Machine-learning estimates, not calculations

estimated DFT-HSE06 run on zinc-blende CdTe, Li–I defect pair (Li_i–I_Te) finished: binding energy (positive if they attract) (Fermi level at the conduction band's bottom) = -0.14 eV
estimated DFT-HSE06 run on HfZrO4 (Pc), Cu–Sr defect pair (Cu_i–Sr_Hf), ordered alloy phase finished: binding energy (positive if they attract) (Sr_Hf(-1) + Cu_i(+2) → Sr_Hf–Cu_i(+1)) = 0.86 eV
estimated DFT-HSE06 run on zinc-blende InP (F-43m), Ti on In's site next to interstitial vanadium (V, which isn't a vacancy) finished: binding energy (positive if they attract) (Ti_In(+1) + vanadium_i(+2) → Ti_In–vanadium_i(+3)) = -0.24 eV
ML-estimated DFT-HSE06 run on Si-I, Ni–Ni defect pair (Ni_i–Ni_i) finished: binding energy (positive if they attract) (Ni_i(0) + Ni_i(0) → Ni_i–Ni_i(0)) = 0.12 eV
ML-predicted DFT-HSE06 run on monoclinic HfO2 (P2_1/c), Cd–Ca defect pair (Cd_Hf–Ca_Hf) (remark: shallow levels aren't counted) finished: transition level above valence band (-1/-2) = 1.23 eV
ML-estimated DFT-HSE06 run on ZrSiO4 (I41/amd), Al on Zr's site next to Hf on Zr's site (remark: shallow levels aren't counted) finished: transition level above valence band (+2/+1) = 0.04 eV
ML-DFT-HSE06 run on monoclinic ZrO2 (P2_1/c), F–C defect pair (F_O–C_Zr) (remark: shallow levels aren't counted) finished: transition level above valence band (-3/-4) = 5.17 eV
surrogate DFT-HSE06 run on rutile SnO2 (P42/mnm), Mg on Sn's site next to Sr on Sn's site finished: binding energy (positive if they attract) (between neutral defects) = 1.97 eV
surrogate DFT-HSE06 run on HfSiO4 (I41/amd), Mg on Hf's site next to S on O's site (remark: shallow levels aren't counted) finished: transition level above valence band (+2/0) = 1.71 eV
surrogate DFT-r2SCAN run on ZnSe (F-43m), migration of the Ti interstitial, zinc-blende, q = +3 finished: migration barrier = 1.35 eV
ML-DFT-HSE06 run on α-Al2O3, Sc–Mg defect pair (Sc_Al–Mg_Al) (remark: shallow levels aren't counted) finished: transition level above valence band (+1/0) = 0.34 eV
ML-predicted DFT-HSE06 run on Si2N2O (Cmc2_1), P–Ag defect pair (P_Si–Ag_Si) finished: binding energy (positive if they attract) (Ag_Si(-3) + P_Si(-1) → Ag_Si–P_Si(-4)) = -0.56 eV
estimated DFT-HSE06 run on rutile TiO2 (P4_2/mnm), N–C defect pair (N_i–C_O) finished: binding energy (positive if they attract) (C_O(+2) + N_i(-1) → C_O–N_i(+1)) = 1.87 eV
ML-estimated DFT-HSE06 run on In2O3 (Ia-3), W migration by the interstitial mechanism, bixbyite, charge +6 finished: migration barrier = 1.73 eV
ML-predicted DFT-HSE06 run on BAs (F-43m), migration of the Ti interstitial, zinc-blende, q = +2 finished: migration barrier = 2.56 eV
ML-DFT-r2SCAN run on ZnO (P6_3mc), migration of the Y interstitial, wurtzite, q = +3 finished: migration barrier = 1.23 eV